Th3PaC4 in P4/mmm, (112) surface by ML-r²SCAN+rVV10 -> workfunction 2.39 eV
orthorhombic Sc9Cr3Ni20 in Cmmm by ML-r2SCAN -> ω_p 1.86 eV
SrNiNpS3 in Cmcm by ML-r2SCAN -> E_form -1.79 eV/atom
triclinic TaRh4Pt7 in P-1 by ML-r2SCAN -> E_form -0.27 eV/atom
Li8SiO6 in P63cm by ML-r²SCAN+rVV10 -> bulk modulus B_0 90 GPa
SrBOF3 in P21/c, (11-1) surface by ML-r2SCAN -> ionization energy 7.82 eV
Hg0.3125Zn0.6875Se/In0.6875Al0.125Ga0.1875As, pseudomorphic on In0.375Al0.625As(001) by ML-HSE06 + spin-orbit coupling (remark: this method failed a lab check) -> electron barrier from Hg0.3125Zn0.6875Se into In0.6875Al0.125Ga0.1875As 0.05 eV
Cd(0001) coating on Li2CO3(001) by ML-r²SCAN+rVV10 (remark: this method failed a lab check) -> ideal work of separation 0.32 J/m²